Estimates from a network trained on simulations for materials that may not exist.

When orthorhombic WNb<sub>6</sub>V (No. 65) is calculated with ML-r2SCAN meta-GGA, the density of states at the Fermi energy is 1.05 per eV per atom.
When triclinic C<sub>10</sub>H<sub>12</sub>ClNO<sub>3</sub>S (No. 2) (temperature: 300 K) is calculated with ML-r2SCAN meta-GGA, the thermal diffusivity due to phonons is 0.82 mm²/s.
We ran ML-r2SCAN meta-GGA on tetragonal BaZrAs (No. 129) and found that its small-sphere absorption in water over the 700–1350 nm range is 9.9 μm²/μm³.
When TiW4C5 (P-3m1) is calculated with ML-r2SCAN meta-GGA, the reflectance at the local minimum of the reflection spectrum is 43.4 %.